orthorhombic CrRhP (No. 62) by ML-DFT (r2SCAN) → bulk modulus of elasticity 165 GPa
Y2Ru4AsP3 (P-4m2) by ML-DFT (r2SCAN) → bulk modulus of elasticity 180 GPa